| Formula | Space group | System | Theory | Remark | Result |
|---|---|---|---|---|---|
| rhombohedral Zn₃O₂(O₂)₃ | R-3m | - | ML-HSE06 | - | formation energy per atom -0.5 eV/atom |
| Sr2NBr | R-3m | - | ML-r2SCAN | - | total (electronic + ionic) dielectric constant 13 |
| tetragonal OsPtAl₂ | P4/mmm | - | ML-r2SCAN | - | estimated band gap 0.0 eV |
| trigonal Sr₃MgNb₂O₉ | P-3m1 | zirconium incorporated on the niobium sublattice (Zr_Nb) | an ML model of the study of a defect (r2SCAN, against HSE06's band edges) | further charges may be stable | ΔHf of the defect at EF = E_VBM + Eg/2 in its most favorable growth limit -0.6 eV |
| tetragonal Ti₂SnO₄ (112) surface | I4₁/a | from the bulk band edges | ML-HSE06 | - | valence band maximum below the vacuum level 4.6 eV |
| monoclinic Cs₂Hf₆O₁₃ | C2/m | - | ML-r2SCAN | - | hole effective mass mp* 7 m0 |
| rhombohedral Zr₃N₂ (0001) surface | R-3m | - | an ML model of the study of adsorption in HSE06+D4 (starting from r2SCAN's structures) | - | HSE06-D4 Ead of H -1.6 eV |
| amorphous aluminum-tellurium-sulfur (50 at.% Al, 29 at.% Te and 21 at.% S) | - | - | ML-r2SCAN | a learned potential made the glass | total dielectric constant (electronic + ionic) 12 |